Rough figures, taken from calculations and perturbed at random

GaN [P63mc], Si_Ga–V_Ga pair carrying total charge -2, wurtzite | approximate HSE06 | activation energy for migration (within the (0 0 1) plane) 3.87 eV
HfSiO4, Ga(i) in the +3 charge state, zircon-type | approximate r2SCAN | migration barrier (along [0 0 1]) 0.49 eV
zinc-blende GaAs, Si on the As site beside Be on the Ga site | approximate HSE06 | transition level above valence band (-1/-2) 0.05 eV
4H-SiC, Cl_C-C_i complex | approximate HSE06 (remark: Cl_C–C_i(0) has rearranged away from the named sites) | binding energy for all-neutral constituents 4.45 eV
BN, As interstitial [-1], zinc-blende | approximate r2SCAN | migration barrier (in all three dimensions) 6.68 eV
rutile SnO2, Hf_Sn–V_Sn complex, q = -4 | approximate r2SCAN (remark: r2SCAN's barrier changed by -0.36 eV from the smaller supercell to the larger, so it may not be converged in the cell's size) | hopping barrier for long-range diffusion (along [0 0 1]) 3.1 eV
Mo [Im-3m], H_i, bcc | approximate r2SCAN | migration barrier (in all three dimensions) 0.31 eV
HfO2, N_O–V_O pair carrying total charge +1, monoclinic | approximate HSE06 | migration barrier (along [1 -1 0]) 2.29 eV